Estimates, from a fitted model

# ML-estimated volume per atom [Å³]; ML-estimated modulus of compression [GPa]; ML-estimated enthalpy of formation from the elements [eV/atom]
K2TbSe3 (Cmc21, No. 36): 31 28 -1.7
NbCrSiTe3Se2: 25 40 -0.53
Na4W2Cl10O (I4/mmm, No. 139): 24 21 -1.6
FeH8N4Cl2: 10.1 23 -0.36
WSiFeO6: 11.3 130 -2.3
Rb2SeOF4: 19.0 19 -2.2
OAs7PS7Cl: 26 13 -0.31
ZnAs4H16N2O16 (P-1, No. 2): 10.0 25 -1.1
BrF2NaO2: 15.4 22 -1.1
C12H8Zn3N14O6: 11.7 18 -0.25
Er2Cu2C3: 13.7 130 -0.30
K2NaGdCl6: 28 22 -2.4
BiAg3: 19.9 77 0.03
Eu2GeSO4: 15.1 110 -2.7
La2ScAgTe5: 30 48 -1.4
GeTa2Se6: 23 43 -0.69